Estimates, from a fitted model

Columns: ML-estimated Vickers hardness H_V [GPa]; ML-estimated Young's modulus [GPa]; ML-estimated melting point [kelvin]; ML-estimated formation enthalpy [eV per atom]
Ti0.27Al0.73N = 25 437 2383 -1.6
Pt2.309Ir0.012Fe0.69Ni0.962Cu0.027 = 2.9 226 1578 -0.18
Cd2Ge = 2.1 66 711 0.01
LiZn4P3 = 5.0 111 1361 -0.45
TiCu2Si = 6.5 179 1472 -0.38
B2Pt = 16 242 1660 -0.08
Zr0.054Ti1.026Nb0.9Cr4.02 = 9 209 1878 -0.04
Ni3Mo3Si = 12 316 1775 -0.31
Na0.25K0.75SbO3 = 2.5 103 1492 -1.9
Li2MnSi = 3.5 82 1152 -0.25
Pt0.6Cu0.4 = 2.8 206 1545 -0.10
PtSi0.94In0.06 = 6.7 177 1398 -0.60
HfCu5Bi2 = 2.7 92 1163 -0.11
SmSn2Ir2 = 5.1 115 1897 -0.67
tetragonal La2CuGa10 (I4/mmm) = 3.5 100 1082 -0.43
Sr10Fe3Si7 = 3.3 60 1381 -0.44